Approximate values: calculated results with some random noise added.

What does approximate HSE06 give for the transition level below conduction band (+4/+3) of the Si$_\text{In}$–N$_\text{O}$ center in bixbyite indium(III) oxide? about 1.78 eV.
Note that the approximate HSE06 transition level below conduction band (0/-1) for the Cd$_\text{Ga}$–Ca$_\text{Ga}$ center in wurtzite gallium nitride is about 3.0 eV.
If approximate HSE06 is used for La on Hf's site next to Sc on Hf's site in HfZrO4 (Pc, an ordered alloy) (remark: the host may rearrange around La_Hf–Sc_Hf(0)), the resulting transition level below conduction band (0/-2) is 4.56 eV.
The approximate HSE06 value of the transition level below conduction band (+2/+1) for interstitial vanadium (V, which isn't a vacancy) in diamond cubic Si (Fd-3m) is about 0.7 eV.
In this work, the transition level below conduction band (0/-2) for B on Ge's site next to interstitial H in zinc-blende SiGe (F-43m, an ordered alloy) at the approximate HSE06 level is about 0.43 eV.
According to approximate HSE06, the transition level below conduction band (+1/0) for the Te$_\text{Si}$–Te$_\text{Si}$ center in c-silicon equals -0.37 eV.
For the transition level below conduction band (0/-1) of C on Si's site next to P on Ge's site in zinc-blende SiGe (F-43m, an ordered alloy) (remark: C_Si–P_Ge(0) can rearrange into a lower defect; C_Si–P_Ge(-1) can rearrange into a lower defect), approximate HSE06 yields about 0.33 eV.
The approximate HSE06 result for the transition level below conduction band (+1/0) of the Y$_\text{Zr}$–Ta$_\text{Hf}$ center in monoclinic HZO (Pc, alloy in an ordered configuration) is about 5.0 eV.
Method: approximate HSE06; property: transition level below conduction band (0/-1); structure: the V$_\text{As}$–Si$_\text{Ga}$ center in zinc-blende gallium arsenide (F$\bar{4}$3m) (remark: Si_Ga–v_As(-1) can rearrange into a lower defect; Si_Ga–v_As can rearrange into a lower defect); value: -0.21 eV.
The value we adopt for the approximate HSE06 transition level below conduction band (+1/0) of the B$_\text{Ga}$–Al$_\text{Ga}$ center in wurtzite gallium nitride (P6$_{3}$mc) is 3.2 eV.
For the point defect Ga$_\text{P}$ in zinc-blende indium phosphide (F$\bar{4}$3m) (remark: Ga_P(+1) can rearrange into a lower defect), we find the approximate HSE06 transition level below conduction band (+4/+1) to be about 2.0 eV.
Turning to the point defect F$_\text{O}$ in monoclinic HZO (Pc, alloy in an ordered configuration), the approximate HSE06 transition level below conduction band (0/-1) amounts to about 0.61 eV.
Approximate HSE06 | the Ga$_\text{Si}$–Au$_\text{Si}$ center in diamond cubic silicon | transition level below conduction band (-1/-2) | about 0.2 eV
Turning to the Sn$_\text{Hf}$–Ba$_\text{Hf}$ center in monoclinic hafnia (P2$_{1}$/c) (remark: some electrons of Ba_Hf–Sn_Hf(-4) may be the host's own; the host may rearrange around Ba_Hf–Sn_Hf(-4)), the approximate HSE06 transition level below conduction band (-2/-4) amounts to about 0.81 eV.
What does approximate HSE06 give for the transition level below conduction band (+1/-1) of the V$_\text{O}$–N$_\text{O}$ center in tetragonal hafnium silicate (I4$_{1}$/amd)? 3.83 eV.
Using approximate HSE06, we find that the transition level below conduction band (+6/+4) for the point defect C$_\text{O}$ in bixbyite indium(III) oxide (remark: C_O(+6) may not be converged; the host may rearrange around C_O(+4)) is 1.46 eV.
We consider the point defect N$_\text{O}$ in α-quartz germania (P3$_{1}$21), for which the approximate HSE06 transition level below conduction band (0/-1) is 2.44 eV.
